ML-r2SCAN+U predicts that Ca7Tl2Ga7CuO18 [R3m] (remark: without LO-TO splitting) has a highest Γ-point phonon frequency of 765 cm^-1.